However they are worded, all statements below give machine-learned estimates of the named method's results, not calculations or measurements. Some random noise has been added.

For the interface between NiAl(110) and TiC(110) (rock salt structure) containing Mn at a dose of 5.0e14 cm^-2 (remark: not checked against measurements), the relaxed separation work expected from surrogate r2SCAN is about 2.69 J/m2.
As for zircon-type HfSiO4(101) covered first with 11.4 atoms of Cl per square nanometre and then with Cu(111) (remark: not checked against measurements), the work of separation (relaxed, with the impurity staying on whichever surface gives the lower energy) with surrogate r2SCAN comes out at about 0.3 J/m².
Using surrogate r2SCAN+rVV10, we find that the relaxed work of separation (impurity left on the energetically preferred surface) for a film of Au(111) on VSi2(0001) (C40 structure) with B at 1.00 monolayer coverage at the interface (remark: this method has passed no lab check, and failed one on pairs that react) is about 2.0 J/m2.
The surrogate r2SCAN+rVV10 relaxed separation work for Rh(111) bonded to MnP-type PtSi(011) with 5.8 Cl atoms per square nanometre in between (remark: this method has passed no lab check, and failed one on pairs that react) is 1.0 J/m².
